Task: estimate the ML-r2SCAN+rVV10 result for a-C–H (71 at.% C and 29 at.% H, 2.476 g/cc) (remark: a learned potential made the glass).
Answer: formation energy 0.34 eV/atom

Q: What does ML-r2SCAN+rVV10 give for amorphous Ge67Ni33 oxide (remark: a learned potential made the glass)?
A: The formation energy is -1.70 eV/atom.

Task: estimate the ML-r2SCAN+rVV10 result for amorphous Co69H31 at 2.310 g/cm³ (remark: a learned potential made the glass).
Answer: formation energy 0.27 eV/atom

Task: estimate the ML-r2SCAN+rVV10 result for a-Mg0.33B0.26Si0.24Ge0.17O1.54 (remark: a learned potential made the glass).
Answer: formation energy -2.61 eV/atom

Q: What does ML-r2SCAN+rVV10 give for a-ZrHfLaOxNy (Zr:Hf:La = 54:29:17, O:N = 52:48) (remark: a learned potential made the glass)?
A: The formation energy is -2.70 eV/atom.

Q: What does ML-r2SCAN+rVV10 give for a-Al0.53La0.32Si0.09Hf0.06O1.575 (remark: a learned potential made the glass)?
A: The formation energy is -3.44 eV/atom.

Task: estimate the ML-r2SCAN+rVV10 result for a-B47C23N30 (1.536 g/cc) (remark: a learned potential made the glass).
Answer: formation energy -0.33 eV/atom

Task: estimate the ML-r2SCAN+rVV10 result for a-SiBaOxNy (Si:Ba = 88:12, O:N = 57:43) (remark: a learned potential made the glass).
Answer: formation energy -2.13 eV/atom

Q: What does ML-r2SCAN+rVV10 give for a-Hf0.53Ta0.42Zr0.05O2.21 (remark: a learned potential made the glass)?
A: The formation energy is -3.42 eV/atom.

Q: What does ML-r2SCAN+rVV10 give for a-Ta0.71Ba0.23Ge0.06O2.125 (remark: a learned potential made the glass)?
A: The formation energy is -3.07 eV/atom.

Task: estimate the ML-r2SCAN+rVV10 result for a-SiAlOxNy (Si:Al = 64:36, O:N = 80:20) (remark: a learned potential made the glass).
Answer: formation energy -2.59 eV/atom

Q: What does ML-DFT-r2SCAN give for amorphous Hf69Al28Ta3 (remark: a learned potential made the glass)?
A: The formation energy is -0.11 eV/atom.

Task: estimate the ML-r2SCAN+rVV10 result for a-La0.45Ti0.45Zn0.1O1.675 (remark: a learned potential made the glass).
Answer: formation energy -3.45 eV/atom

Q: What does ML-r2SCAN+rVV10 give for amorphous Ge24Se29Te47 (remark: a learned potential made the glass)?
A: The formation energy is -0.03 eV/atom.

Task: estimate the ML-r2SCAN+rVV10 result for a-Zr0.51Sr0.49O1.51 (remark: a learned potential made the glass).
Answer: formation energy -3.47 eV/atom

Task: estimate the ML-r2SCAN+rVV10 result for a-SiBOxNy (Si:B = 93:7, O:N = 19:81) (remark: a learned potential made the glass).
Answer: formation energy -1.34 eV/atom